These calculated values have been blurred a little, so none is exact

compound	symmetry	case	functional	remark	result
wurtzite GaN	P63mc	complex of the F_i defect and Fe at a site normally held by Ga at nearest-neighbour separation	approximate HSE06	Fe_Ga–F_i can rearrange into a lower defect; F_i can rearrange into a lower defect	binding energy at E_F = the conduction band's bottom -0.32 eV
θ-Al2O3	C2/m	1NN complex of a vacancy left by a missing O atom with Hf on the Al sublattice	approximate HSE06	-	complex binding energy for total charge 0 1.34 eV
monoclinic HfO2	-	vacant O site and a single W atom replacing Hf on neighbouring sites	approximate HSE06	-	binding energy (positive if they attract) (W_Hf(0) + v_O(+2) → W_Hf–v_O(+2)) 0.33 eV
α-quartz SiO2	-	C_Si-Ge_Si pair	approximate HSE06	-	neutral-state association energy 0.09 eV